| Compound | Space group | Theory | Remark | Highest zone-center phonon [cm-1] |
|---|---|---|---|---|
| Ho2Y5Pd2Te2 | #38 | ML-r2SCAN meta-GGA | without LO-TO splitting | 180 |